Surrogate-model predictions (not simulated directly).

Cl_{S} in Pt2RbS3 (R-3m) (at the allowed chemical potentials that minimize its formation energy) was studied in ML-r²SCAN with HSE06 band edges (remark: further charges may be stable), where its ΔEf(q = -1) with the Fermi energy at the VBM equals 4.1 eV.

Within ML-r²SCAN+rVV10 with HSE06 band edges, In on Sn's site in SnS2 (P-3m1) (in the growth that favours it most) (remark: further charges may be stable) is found to have a ΔEf(q = -1) with the Fermi energy at the VBM of 1.9 eV.

V_{Ag} in ZrHgCuAgS4 (I-4) (at the allowed chemical potentials that minimize its formation energy) was studied in ML-r²SCAN with HSE06 band edges (remark: further charges may be stable), where its ΔEf(q = -1) with the Fermi energy at the VBM equals 1.2 eV.

Within ML-r²SCAN+rVV10 with HSE06 band edges, H_{i} in BiLaGeS4 (P21) (at the allowed chemical potentials that minimize its formation energy) (remark: further charges may be stable) is found to have a ΔEf(q = -1) with the Fermi energy at the VBM of 2.9 eV.

Cl_{O} in GaSiO3 (P-31m) (at the allowed chemical potentials that minimize its formation energy) was studied in ML-r²SCAN with HSE06 band edges (remark: further charges may be stable), where its ΔEf(q = -1) with the Fermi energy at the VBM equals 7.5 eV.

Within ML-r²SCAN with HSE06 band edges, Pm_{Ga} in chalcopyrite AlGaN2 (at the allowed chemical potentials that minimize its formation energy) (remark: further charges may be stable) is found to have a ΔEf(q = -1) with the Fermi energy at the VBM of 8.0 eV.

Within ML-r²SCAN with HSE06 band edges, O_{i} in BaAl2O7B2 (R32) (at the allowed chemical potentials that minimize its formation energy) (remark: further charges may be stable) is found to have a ΔEf(q = -1) with the Fermi energy at the VBM of 5.5 eV.

Mg_{Sb} in Sb2S3 (Pnma) (at the allowed chemical potentials that minimize its formation energy) was studied in ML-r²SCAN+rVV10 with HSE06 band edges (remark: further charges may be stable), where its ΔEf(q = -1) with the Fermi energy at the VBM equals 1.5 eV.